These calculated values have been blurred a little, so none is exact

## GeO2 (space group P42/mnm), interstitial boron diffusion, rutile, charge +3
approximate HSE06 results
migration barrier (along [0 0 1]): 0.72 eV

## ZrO2, -5 state of vacancy-assisted La on Zr sites (with V_Zr), monoclinic
approximate r2SCAN results
rate-limiting migration barrier (along [0 0 1]): 2.67 eV

## wurtzite ZnO, Na_Zn + V_Zn complex with charge -3
approximate r2SCAN results
remark: The guest and the vacancy have formal charges of one sign, so they may repel, and be kept together only by the definition
energy barrier for diffusion (excluding formation) (within the (0 0 1) plane): 1.55 eV

## Y3Al5O12 (space group Ia-3d), Ar interstitial in the 0 charge state, garnet
approximate HSE06 results
remark: In r2SCAN a form with the displaced host atom further from the guest, or the host further rearranged, lies up to 0.5 eV below the lowest compact form
migration barrier (in all three dimensions): 0.02 eV

## zinc-blende ZnSe, interstitial Ta atom [+2], unpaired electrons: 3
approximate HSE06 results
remark: If the spin changes on the way, to 1 unpaired electrons, the barrier in r2SCAN could be as low as 1.30 eV
activation energy for migration (in all three dimensions): 1.75 eV

## HfSiO4 (space group I41/amd), substitutional Cl on the O sublattice diffusing with a O vacancy, q = +1, zircon-type
approximate r2SCAN results
remark: At the highest saddle the closed shell isn't the lowest electronic state
activation energy for migration (in all three dimensions): 4.05 eV